Machine-learning estimates, not calculations

| compound | space group | case | functional | remark | result |
|---|---|---|---|---|---|
| monoclinic HfO$_{2}$ | - | $\mathrm{W_{Hf}}$–$\mathrm{Be_{i}}$ pair | estimated HSE06 hybrid DFT | - | binding energy (positive if they attract) (W_Hf(+2) + Be_i(+2) → W_Hf–Be_i(+4)) -0.66 eV |
| SiC | F-43m | Bi migration by the vacancy mechanism, 3C, on C's site, paired with a vacancy of C, charge -2 | ML-predicted r2SCAN meta-GGA | - | migration barrier 4.61 eV |
| α-Al$_{2}$O$_{3}$ | - | $\mathrm{Ta_{Al}}$–$\mathrm{Y_{Al}}$ pair | ML-estimated HSE06 hybrid DFT | - | binding energy (positive if they attract) (Ta_Al(-1) + Y_Al(0) → Ta_Al–Y_Al(-1)) 0.69 eV |
| diamond cubic Si | Fd-3m | interstitial Cr next to interstitial Cu | surrogate HSE06 hybrid DFT | - | binding energy (positive if they attract) (Cr_i(+1) + Cu_i(+1) → Cr_i–Cu_i(+2)) -0.09 eV |
| w-AlN | - | $\mathrm{Cr_{i}}$–$\mathrm{Li_{i}}$ pair | ML-estimated HSE06 hybrid DFT | - | binding energy (positive if they attract) (Cr_i(-1) + Li_i(+1) → Cr_i–Li_i(0)) 1.27 eV |
| monoclinic ZrHfO$_{4}$ | Pc | $\mathrm{C_{Zr}}$–$\mathrm{Fe_{Hf}}$ pair, atomically ordered alloy | surrogate HSE06 hybrid DFT | shallow levels aren't counted | transition level below conduction band (+3/+2) 5.05 eV |
| wurtzite GaN | P63mc | interstitial Be next to interstitial Cl | ML-estimated HSE06 hybrid DFT | shallow levels aren't counted | transition level above valence band (+3/+2) 1.32 eV |
| TiC | Fm-3m | Ni migration by the vacancy mechanism, rock-salt, on C's site, paired with a vacancy of C | ML-estimated r2SCAN meta-GGA | - | migration barrier 4.22 eV |